Estimates for ideal, clean interfaces

Nb2Se (100) [C2/m]/HfC (100) [Fm-3m] stack; ML-estimated r2SCAN+rVV10; ideal work of separation (W_sep) 2.15 J/m^2
TiAlN2 (001) [P4/mmm] [rock salt (100)]/NbAs (103) [I4_1md] stack; ML-estimated r2SCAN+rVV10; ideal work of separation (W_sep) 2.14 J/m^2
Ta2N (10-10) [P-31m]/CaF2 (110) [Fm-3m] stack; ML-estimated r2SCAN+rVV10 (remark: this method failed a lab check: work of separation); ideal work of separation (W_sep) 1.2 J/m^2
Tl (0001) [P6_3/mmc]/CsS (010) [Immm] stack; ML-estimated r2SCAN+rVV10 (remark: this method failed a lab check: work of separation); ideal work of separation (W_sep) 0.36 J/m^2